In place of calculations or measurements, all entries below give a machine-learned model's estimate of what the named method would yield. Some random noise has been added.

The pairing energy (positive = bound) for neutral pair from neutral constituents that ML-estimated HSE06 assigns to Hf_Ga–Hf_Ga in GaP is 0.67 eV.
The ML-estimated HSE06 number for the pair binding energy (neutral defects, positive if bound) of Te on As's site next to interstitial H in cubic BAs (F-43m) is 0.44 eV.
With the ML-estimated HSE06 functional, the binding energy (positive if they attract) (between neutral defects) for the Mn_i-Sb_P complex in GaP (gallium phosphide) works out to about 0.2 eV.
Estimated best-site segregation energy for an interstitial Pd atom at the Sc3Si5/Ge(001) interface (remark: an idealized interface) (ML-estimated r²SCAN): about -1.9 eV.
ML-estimated r2SCAN+rVV10 | Zn(0001) bonded to Ti-terminated Ti2AlC(0001) with 1.8 atoms/nm² of F in between (remark: this method has passed no lab check, and failed one on pairs that react) | relaxed work of separation | 2.5 J m-2
Entry for W at a substitutional site paired with the Ta interstitial in elemental silicon-I: ML-estimated HSE06 pairing energy (neutral defects, energy cost of separating the pair) = 2.4 eV.
What does ML-estimated r²SCAN give for the segregation energy of an interstitial S atom in the interfacial region of Os/Ge(110) (remark: an idealized interface)? about -1.9 eV.
In ML-estimated r²SCAN, the segregation energy (minimum dopant energy over interface sites minus its energy within the semiconductor) associated with Pt at an interstitial site at the interface of SiGe(001) with an overlayer of amorphous Al0.6Hf0.4O1.7 (remark: an idealized interface; a learned potential made the glass) is -0.3 eV.
For the Ni interstitial held at a vacancy decorated with two S on adjacent substitutional sites in diamond cubic Si (Fd-3m), ML-estimated HSE06 gives the trapping energy (energy released when the neutral cluster binds one more neutral interstitial) as about 2.0 eV.
The ML-estimated HSE06 value of the binding energy of the complex (neutral pair from neutral constituents, > 0 is attractive) for a complex of Au at a substitutional site and Zr in an interstitial position in germanium is about 1.5 eV.
We consider one O atom in an interstitial position at the buried interface of Zr-covered Ge(001) (remark: an idealized interface), for which the ML-estimated r²SCAN minimum segregation energy (interface minus semiconductor interior, at the most favourable site) is -2.64 eV.
Checked the ML-estimated r2SCAN+rVV10 interfacial work of separation for the Mo(110)/Ti-terminated TiB2(0001) stack with H at a dose of 1.3e15 cm^-2 between the layers (remark: this method has passed no lab check, and failed one on pairs that react) and got 3.5 J m-2.
